Machine-learning estimates, not calculations

ML-estimated HSE06 predicts that the Nb–Si complex (NbGa–SiN) in wurtzite GaN (remark: shallow levels aren't counted) has a trap level Et − Ev (2+/3+) of 0.24 eV.